Estimated by a model fitted to DFT

crystal & space group & system & functional & result \\
\hline
HfO2 & Pca21 & In on Hf's site next to S on O's site & ML-predicted DFT-HSE06 & binding energy ($\mathrm{In_{Hf}}$′ + $\mathrm{S_{O}}^{••••}$ ⇌ ($\mathrm{In_{Hf}}$-$\mathrm{S_{O}}$)$^{•••}$, energy cost of separating the pair) 1.4 eV \\
hexagonal La$_2$O$_3$ & P-3m1 & P–Y defect pair ($\mathrm{P_{La}}$–$\mathrm{Y_{La}}$) & ML-predicted DFT-HSE06 & binding energy ($\mathrm{P_{La}}$′′′ + $\mathrm{Y_{La}}$′ ⇌ ($\mathrm{P_{La}}$-$\mathrm{Y_{La}}$)′′′′, energy cost of separating the pair) 0.18 eV \\
C & Fd-3m & vacancy–Li defect pair ($\mathrm{V_{C}}$–$\mathrm{Li_{i}}$) & surrogate DFT-HSE06 & binding energy ($\mathrm{V_{C}}$′ + $\mathrm{Li_{i}}^{×}$ ⇌ ($\mathrm{V_{C}}$-$\mathrm{Li_{i}}$)′, energy cost of separating the pair) 6.8 eV \\
InGaZnO$_4$ & P2/m & Hf–W defect pair ($\mathrm{Hf_{Ga}}$–$\mathrm{W_{Zn}}$), atomically ordered alloy & estimated DFT-HSE06 & binding energy ($\mathrm{Hf_{Ga}}^{•}$ + $\mathrm{W_{Zn}}^{••}$ ⇌ ($\mathrm{Hf_{Ga}}$-$\mathrm{W_{Zn}}$)$^{•••}$, energy cost of separating the pair) -0.45 eV \\
zinc-blende GaAs & - & Al–O defect pair ($\mathrm{Al_{Ga}}$–$\mathrm{O_{i}}$) & ML-DFT-HSE06 & binding energy (E$_F$ at the VBM, energy cost of separating the pair) 0.31 eV \\
Cu$_2$O & Pn-3m & Ga–H defect pair ($\mathrm{Ga_{Cu}}$–$\mathrm{H_{i}}$) & surrogate DFT-HSE06 & binding energy ($\mathrm{Ga_{Cu}}^{•}$ + $\mathrm{H_{i}}^{×}$ ⇌ ($\mathrm{Ga_{Cu}}$-$\mathrm{H_{i}}$)$^{•}$, energy cost of separating the pair) 0.69 eV \\
tetragonal SrTiO$_3$ & I4/mcm & Br–Ga defect pair ($\mathrm{Br_{O}}$–$\mathrm{Ga_{Ti}}$) & estimated DFT-HSE06 & binding energy (E$_F$ at the CBM, energy cost of separating the pair) 0.34 eV \\
wurtzite ZnO & P63mc & Ag on Zn's site next to interstitial F & surrogate DFT-HSE06 & binding energy ($\mathrm{Ag_{Zn}}^{×}$ + $\mathrm{F_{i}}$′ ⇌ ($\mathrm{Ag_{Zn}}$-$\mathrm{F_{i}}$)′, energy cost of separating the pair) 0.55 eV \\
zinc-blende InP & F-43m & Sb on In's site next to interstitial Cr & ML-predicted DFT-HSE06 & binding energy (E$_F$ at midgap, energy cost of separating the pair) -0.03 eV \\
sinoite (Si$_2$N$_2$O) & - & S–Sc defect pair ($\mathrm{S_{O}}$–$\mathrm{Sc_{Si}}$) & ML-estimated DFT-HSE06 & binding energy ($\mathrm{S_{O}}^{••}$ + $\mathrm{Sc_{Si}}^{•}$ ⇌ ($\mathrm{S_{O}}$-$\mathrm{Sc_{Si}}$)$^{•••}$, energy cost of separating the pair) 3.41 eV \\
β-Si$_3$N$_4$ & P6$_3$/m & Fe–P defect pair ($\mathrm{Fe_{Si}}$–$\mathrm{P_{N}}$) & ML-estimated DFT-HSE06 & binding energy (E$_F$ at the VBM, energy cost of separating the pair) 2.32 eV \\
cubic Y2O3 & Ia-3 & P on Y's site next to interstitial Fe & estimated DFT-HSE06 & binding energy ($\mathrm{P_{Y}}^{×}$ + $\mathrm{Fe_{i}}^{•}$ ⇌ ($\mathrm{P_{Y}}$-$\mathrm{Fe_{i}}$)$^{•}$, energy cost of separating the pair) 1.27 eV \\
cassiterite (SnO$_2$) & - & Mg–Y defect pair ($\mathrm{Mg_{Sn}}$–$\mathrm{Y_{Sn}}$) & ML-predicted DFT-HSE06 & binding energy ($\mathrm{Mg_{Sn}}$′′ + $\mathrm{Y_{Sn}}$′ ⇌ ($\mathrm{Mg_{Sn}}$-$\mathrm{Y_{Sn}}$)′′′, energy cost of separating the pair) -0.73 eV \\
ordered Hf$_{0.5}$Zr$_{0.5}$O$_2$ & Pc & N–O defect pair ($\mathrm{N_{O}}$–$\mathrm{O_{Hf}}$), atomically ordered alloy & estimated DFT-HSE06 & binding energy ($\mathrm{N_{O}}^{•••}$ + $\mathrm{O_{Hf}}^{×}$ ⇌ ($\mathrm{N_{O}}$-$\mathrm{O_{Hf}}$)$^{•••}$, energy cost of separating the pair) 2.87 eV \\
2H-MoS2 & P63/mmc & O on S's site next to interstitial Co & ML-predicted DFT-HSE06 & binding energy ($\mathrm{O_{S}}^{×}$ + $\mathrm{Co_{i}}^{×}$ ⇌ ($\mathrm{O_{S}}$-$\mathrm{Co_{i}}$)$^{×}$, energy cost of separating the pair) 0.15 eV \\
alpha-quartz SiO$_2$ & - & C–Te defect pair ($\mathrm{C_{Si}}$–$\mathrm{Te_{O}}$) & ML-predicted DFT-HSE06 & binding energy (neutral pair from neutral constituents, energy cost of separating the pair) 1.73 eV \\